Crystal; Symmetry; Case; Functional; Result
La3Ir2Ti intermetallic; Pnma, #62; (001) surface; ML-RPBE; *NH adsorption energy ΔE from RPBE -1.04 eV
rubidium gold thorium telluride (RbAuThTe3); I-4, #82; (112) surface; ML-RPBE; O adsorption energy (RPBE) -0.09 eV
Pt2Al3; P4/mbm; (210) surface; ML-r²SCAN; DFT-r2SCAN CO adsorption energy -1.06 eV
CaPt6Rh intermetallic; R-3, #148; (24-61) surface; ML-RPBE; Cl adsorption energy (RPBE) -1.15 eV
Y2O2(O2); C2/m; (11-1) surface; an ML model of the study of adsorption in HSE06+D4 (starting from r2SCAN's structures); E_ads of OH (HSE06+D4) 1.35 eV
barium lanthanum rhodium arsenide (BaLaRh4As4); Cmmm, #65; (010) surface; an ML model of the study of adsorption in HSE06+D4 (starting from r2SCAN's structures); HSE06+D4 adsorption energy of hydrogen -0.13 eV
cobalt lead boride (Co6Pb2B); Amm2, #38; (001) surface; ML-r²SCAN; O adsorption energy (r2SCAN) 0.82 eV
CaSiAsP; Cc, #9; (010) surface; an ML model of the study of adsorption in HSE06 (starting from r2SCAN's structures); hydrogen adsorption energy calculated with the HSE06 hybrid functional -0.02 eV
yttrium manganese oxide (Y2Mn2O5); I4/mmm, #139; (116) surface; an ML model of the study of adsorption in HSE06+D4 (starting from r2SCAN's structures); E_ads of CO (HSE06+D4) -0.90 eV
C8Cu3Ga4In2Ge2; R-3m, #166; (0001) surface; ML-r²SCAN; H adsorption energy (r2SCAN) -0.07 eV
CaMgAgZn2 intermetallic; Imm2, #44; (172) surface; an ML model of the study of adsorption in HSE06 (starting from r2SCAN's structures); NH3 adsorption energy (HSE06) -0.71 eV
gallium hafnium arsenide (GaHf3As2); P6_3/mmc, #194; (10-12) surface; ML-RPBE; O adsorption energy (RPBE) -2.61 eV
ruthenium yttrium boride (Ru2YB2); Cmmm, #65; (111) surface; ML-RPBE; N adsorption energy (RPBE) -1.04 eV
Li2YSc3Zn32 intermetallic; R3m, #160; (0001) surface; ML-RPBE; C adsorption energy (RPBE) 2.36 eV
Cu2VSiTe4; I-4; (121) surface; ML-r²SCAN; Cl adsorption energy (r2SCAN) -1.15 eV
BiTa2S4; R32; (0001) surface; ML-r²SCAN; H adsorption energy (r2SCAN) -0.09 eV